Machine-learning estimates, not calculations

* β-gallium oxide, nearest-neighbor Ni_Ga–Ba_Ga pair: estimated HSE (remark: shallow levels aren't counted) (-/2-) defect level above the top of the valence band 2.02 eV